Surrogate-model predictions for possibly hypothetical materials (not first-principles results):

We ran ML-r²SCAN+rVV10 on Hf-Nb-Ta-O glass (cation ratio Hf:Nb:Ta = 67:22:11) (remark: a learned potential made the glass) and found that its density ρ is 8.1 g/cm^3.
We ran ML-DFT-r2SCAN on the (100) facet of gallium zirconium oxide Ga2ZrO5 (space group P-1, #2) and found that its γ_surf is 0.9 J/m2.
We ran ML-r²SCAN+rVV10 with HSE06 band edges on K(110) on top of MoSe2(0001), lattice match 2 (remark: this method failed a lab check) and found that its n-type Schottky barrier height is 0.4 eV.
When the (010) facet of yttrium palladium germanide Y3Pd2Ge3 (space group Cmcm, #63) is calculated with an ML model of the study of adsorption in HSE06 (starting from r²SCAN's structures), the HSE06 adsorption energy of COOH is -1.6 eV.